A fitted model's guesses for real and hypothetical materials (not first-principles results).

Calculations on Pnma TiSi(210) on P63/mmc NbSe2(0001) with ML-r2SCAN+rVV10 (remark: this method failed a lab check) yield a work of separation W<sub>sep</sub> of 1.14 J/m^2. With ML-r2SCAN+rVV10, we obtain for Pbam PbZrO<sub>3</sub>(011)/Cmc2<sub>1</sub> ZrGeTe<sub>4</sub>(010) (remark: this method failed a lab check) a work of separation W<sub>sep</sub> of 0.35 J/m^2. With ML-r2SCAN+rVV10, we obtain for R-3m Bi<sub>4</sub>Se<sub>3</sub>(0001)/Fm-3m BaSe(100) (remark: this method failed a lab check) a work of separation W<sub>sep</sub> of 0.36 J/m^2. With ML-r2SCAN+rVV10, we obtain for Immm Ti<sub>3</sub>B<sub>4</sub>(001)/I4/mmm Li<sub>2</sub>CN<sub>2</sub>(213) (remark: this method failed a lab check) a work of separation W<sub>sep</sub> of 1.03 J/m^2. With ML-r2SCAN+rVV10, we obtain for Fm-3m Li2O(111) on P63/mmc Hf(0001) (remark: this method failed a lab check) a work of separation W<sub>sep</sub> of 1.11 J/m^2. With ML-r2SCAN+rVV10, we obtain for Pnnm PtO2(100) on P4mm BaTiO3(110) (remark: this method failed a lab check) a work of separation W<sub>sep</sub> of 1.88 J/m^2. With ML-r2SCAN+rVV10, we obtain for Fm-3m TiC(100)/P-6m2 MoP(10-10), fit 2 (remark: this method failed a lab check) a work of separation W<sub>sep</sub> of 1.92 J/m^2. Calculations on I-42d AgAlTe<sub>2</sub>(110)/Pbam PbZrO<sub>3</sub>(001) with ML-r2SCAN+rVV10 (remark: this method failed a lab check) yield a work of separation W<sub>sep</sub> of 0.88 J/m^2. Calculations on R-3m MgAl2Se4(0001) on C2/c Ta2O5(110) with ML-r2SCAN+rVV10 (remark: this method failed a lab check) yield a work of separation W<sub>sep</sub> of 0.37 J/m^2. Calculations on Fm-3m Pb(111) on Fm-3m TaN(100) with ML-r2SCAN+rVV10 (remark: this method failed a lab check) yield a work of separation W<sub>sep</sub> of 1.15 J/m^2. With ML-r2SCAN+rVV10, we obtain for R-3m TlBiTe<sub>2</sub>(0001)/Cmc2<sub>1</sub> Bi<sub>2</sub>GeO<sub>5</sub>(100) (remark: this method failed a lab check) a work of separation W<sub>sep</sub> of 0.34 J/m^2. With ML-r2SCAN+rVV10, we obtain for R-3m NaInS<sub>2</sub>(10-14)/I-42d CdSnAs<sub>2</sub>(101) (remark: this method failed a lab check) a work of separation W<sub>sep</sub> of 0.38 J/m^2. With ML-r2SCAN+rVV10, we obtain for P63/mmc Hf(10-11) on R3m InGaZnO4(11-20) (remark: this method failed a lab check) a work of separation W<sub>sep</sub> of 3.96 J/m^2. With ML-r2SCAN+rVV10, we obtain for R-3m NaYS<sub>2</sub>(10-14)/Cmcm HfGe<sub>2</sub>(010) (remark: this method failed a lab check) a work of separation W<sub>sep</sub> of 1.24 J/m^2. Calculations on Pm-3m SrTiO3(110) on I41/amd ScPO4(110) with ML-r2SCAN+rVV10 (remark: this method failed a lab check) yield a work of separation W<sub>sep</sub> of 1.61 J/m^2. With ML-r2SCAN+rVV10, we obtain for C2/m NbAs<sub>2</sub>(001)/P-6m2 InSe(0001) (remark: this method failed a lab check) a work of separation W<sub>sep</sub> of 0.96 J/m^2. Calculations on F-43m GaSb(110) on Pnma ScAlO3(001), fit 2 with ML-r2SCAN+rVV10 (remark: this method failed a lab check) yield a work of separation W<sub>sep</sub> of 0.64 J/m^2. Calculations on P6<sub>3</sub>/mmc Cr<sub>2</sub>AlC(10-10)/Pmc2<sub>1</sub> AlInN<sub>2</sub>(100) [wurtzite (11-20)] with ML-r2SCAN+rVV10 (remark: this method failed a lab check) yield a work of separation W<sub>sep</sub> of 1.73 J/m^2. With ML-r2SCAN+rVV10, we obtain for P4<sub>1</sub>2<sub>1</sub>2 Ti<sub>5</sub>Si<sub>4</sub>(001)/P4mm BaTiO<sub>3</sub>(100) (remark: this method failed a lab check) a work of separation W<sub>sep</sub> of 2.38 J/m^2. Calculations on P-43m Cu<sub>3</sub>TaTe<sub>4</sub>(110)/I4<sub>1</sub>/amd ZrSiO<sub>4</sub>(100) with ML-r2SCAN+rVV10 (remark: this method failed a lab check) yield a work of separation W<sub>sep</sub> of 0.58 J/m^2. With ML-r2SCAN+rVV10, we obtain for P2<sub>1</sub>/c GeS<sub>2</sub>(001)/P6<sub>3</sub>/mmc MoTe<sub>2</sub>(0001) (remark: this method failed a lab check) a work of separation W<sub>sep</sub> of 0.20 J/m^2. With ML-r2SCAN+rVV10, we obtain for Pm-3m Ti3InN(100) on Fm-3m LiI(110) (remark: this method failed a lab check) a work of separation W<sub>sep</sub> of 0.66 J/m^2. Calculations on Cmcm Gd<sub>3</sub>NbO<sub>7</sub>(100)/Pnma YAlO<sub>3</sub>(100) with ML-r2SCAN+rVV10 (remark: this method failed a lab check) yield a work of separation W<sub>sep</sub> of 1.82 J/m^2. Calculations on F-43m SiC(100)/Fm-3m Ar(100) with ML-r2SCAN+rVV10 (remark: this method failed a lab check) yield a work of separation W<sub>sep</sub> of 0.12 J/m^2. Calculations on Pn-3m Ag<sub>2</sub>O(110)/F-43m TiPtSn(110) with ML-r2SCAN+rVV10 (remark: this method failed a lab check) yield a work of separation W<sub>sep</sub> of 3.31 J/m^2. Calculations on P6<sub>3</sub>/mmc MoTe<sub>2</sub>(0001)/Immm Rb<sub>2</sub>PtS<sub>2</sub>(013), fit 3 with ML-r2SCAN+rVV10 (remark: this method failed a lab check) yield a work of separation W<sub>sep</sub> of 0.37 J/m^2. With ML-r2SCAN+rVV10, we obtain for C2/m NbAs<sub>2</sub>(20-1)/I4/mcm Ta<sub>2</sub>Ni(211), fit 2 (remark: this method failed a lab check) a work of separation W<sub>sep</sub> of 3.71 J/m^2. Calculations on Imma BaAg2(011) on R-3c InF3(01-12) with ML-r2SCAN+rVV10 (remark: this method failed a lab check) yield a work of separation W<sub>sep</sub> of 1.89 J/m^2. With ML-r2SCAN+rVV10, we obtain for P4<sub>2</sub>/mnm Bi<sub>2</sub>MgO<sub>6</sub>(101)/Fm-3m PbTe(100) (remark: this method failed a lab check) a work of separation W<sub>sep</sub> of 1.51 J/m^2. With ML-r2SCAN+rVV10, we obtain for Pnma PtSi(100) on Pmc21 InGaN2(100) [wurtzite (11-20)] (remark: this method failed a lab check) a work of separation W<sub>sep</sub> of 2.82 J/m^2. Calculations on Fm-3m KI(110)/C2/m MgV<sub>2</sub>O<sub>6</sub>(001) with ML-r2SCAN+rVV10 (remark: this method failed a lab check) yield a work of separation W<sub>sep</sub> of 0.31 J/m^2. With ML-r2SCAN+rVV10, we obtain for Fm-3m TiN(100)/Fd-3m Si(111) (remark: this method failed a lab check) a work of separation W<sub>sep</sub> of 1.69 J/m^2.